Learned estimates of DFT results for possibly hypothetical materials:

AgCsKNbS4 (space group C2/c, #15), temperature: 300 / ML-r²SCAN+rVV10 / lattice contribution to the thermal conductivity at 300 K (directional average, single isotope per element, r2SCAN + BTE) 0.4 W/mK
CaCdMgP2 (space group P3m1, #156), temperature: 300 / ML-DFT-r2SCAN / lattice contribution to the thermal conductivity at 300 K (directional average, single isotope per element, r2SCAN + BTE) 4 W/mK
BaO5Zr2 (space group C2/m, #12), for T = 300 K / ML-DFT-r2SCAN / isotope-pure lattice thermal conductivity (LTC) 1.6 W/mK
KMoSbO6 (space group Ima2) / ML-DFT-r2SCAN / lattice contribution to the thermal conductivity at 300 K (directional average, single isotope per element, r2SCAN + BTE) 1.9 W/mK
Cs2AgZn(SCN)5 (space group Pmn21), temperature: 300 / ML-DFT-r2SCAN / lattice contribution to the thermal conductivity at 300 K (directional average, single isotope per element, r2SCAN + BTE) 0.4 W/mK
O4PrSiTeY (space group Pbcm, #57), for T = 300 K / ML-DFT-r2SCAN / isotope-pure lattice thermal conductivity (LTC) 2.7 W/mK
Sr5SnGe4Se4O11 (space group P-1), temperature: 300 / ML-DFT-r2SCAN / lattice contribution to the thermal conductivity at 300 K (directional average, single isotope per element, r2SCAN + BTE) 1.0 W/mK
Li3VO4·6H2O (space group R3, #146), for T = 300 K / ML-DFT-r2SCAN / isotope-pure lattice thermal conductivity (LTC) 2.9 W/mK
Mg27MnS27Se2Zn (space group R-3m, #166), for T = 300 K / ML-DFT-r2SCAN / isotope-pure lattice thermal conductivity (LTC) 6 W/mK
Ge2SnO6 (space group P4/n), temperature: 300 / ML-DFT-r2SCAN / lattice contribution to the thermal conductivity at 300 K (directional average, single isotope per element, r2SCAN + BTE) 12 W/mK
FeP4 (space group P2_1/c, #14), temperature: 300 / ML-DFT-r2SCAN / lattice contribution to the thermal conductivity at 300 K (directional average, single isotope per element, r2SCAN + BTE) 34 W/mK
AgCrCuF6 (space group C2/c, #15), for T = 300 K / ML-r²SCAN+U / isotope-pure lattice thermal conductivity (LTC) 1.3 W/mK
Cs2PtS2 (space group Immm), at 300 K / ML-r²SCAN+rVV10 / isotope-pure lattice thermal conductivity (LTC) 3 W/mK
AlGaSb2Se6 (space group P-1), at 300 K / ML-DFT-r2SCAN / isotope-pure lattice thermal conductivity (LTC) 1.1 W/mK
Al2Cd3Se6 (space group R3, #146), for T = 300 K / ML-DFT-r2SCAN / isotope-pure lattice thermal conductivity (LTC) 2.5 W/mK
PrOBr (space group P4/nmm), at 300 K / ML-r²SCAN+rVV10 / isotope-pure lattice thermal conductivity (LTC) 7 W/mK
O7Ti2V2 (space group P2_1, #4), for T = 300 K / ML-r²SCAN+U / isotope-pure lattice thermal conductivity (LTC) 7 W/mK
AgO5SnTa (space group C2/c, #15), for T = 300 K / ML-DFT-r2SCAN / isotope-pure lattice thermal conductivity (LTC) 1.8 W/mK
Ba4Ge2MgN6 (space group R-3, #148) / ML-DFT-r2SCAN / lattice contribution to the thermal conductivity at 300 K (directional average, single isotope per element, r2SCAN + BTE) 1.7 W/mK
ClCsO8Rh2Sn (space group P-1, #2), for T = 300 K / ML-DFT-r2SCAN / isotope-pure lattice thermal conductivity (LTC) 3.0 W/mK
Cs2Te2 (space group P-1, #2), for T = 300 K / ML-r²SCAN+rVV10 / isotope-pure lattice thermal conductivity (LTC) 0.4 W/mK
BiGe4In3Se12 (space group R-3, #148), temperature: 300 / ML-r²SCAN+D4 / lattice contribution to the thermal conductivity at 300 K (directional average, single isotope per element, r2SCAN + BTE) 1.8 W/mK
B6K3Nb2O18Ta (space group Pmn2_1, #31), for T = 300 K / ML-DFT-r2SCAN / isotope-pure lattice thermal conductivity (LTC) 1.1 W/mK
Bi4GeSe7 (space group P-3m1, #164), for T = 300 K / ML-r²SCAN+rVV10 / isotope-pure lattice thermal conductivity (LTC) 1.3 W/mK
BaF4Mg (space group Cmc2_1, #36), for T = 300 K / ML-DFT-r2SCAN / isotope-pure lattice thermal conductivity (LTC) 1.6 W/mK
La4MgTe7 (space group P-3m1, #164), for T = 300 K / ML-r²SCAN+rVV10 / isotope-pure lattice thermal conductivity (LTC) 1.1 W/mK
FeNi6O7 (space group C2/c, #15), for T = 300 K / ML-r²SCAN+U / isotope-pure lattice thermal conductivity (LTC) 18 W/mK
AlCrF6 (space group P-31c, #163), for T = 300 K / ML-r²SCAN+U / isotope-pure lattice thermal conductivity (LTC) 14 W/mK
Lu4O12Zr3 (space group P-1, #2), for T = 300 K / ML-DFT-r2SCAN / isotope-pure lattice thermal conductivity (LTC) 5 W/mK
B2FGdO4 (space group P1, #1), for T = 300 K / ML-DFT-r2SCAN / isotope-pure lattice thermal conductivity (LTC) 2.8 W/mK
F6SnZn (space group R-3, #148), for T = 300 K / ML-DFT-r2SCAN / isotope-pure lattice thermal conductivity (LTC) 5 W/mK
NaGaBiP2Se7 (space group P21/c) / ML-r²SCAN+rVV10 / lattice contribution to the thermal conductivity at 300 K (directional average, single isotope per element, r2SCAN + BTE) 0.5 W/mK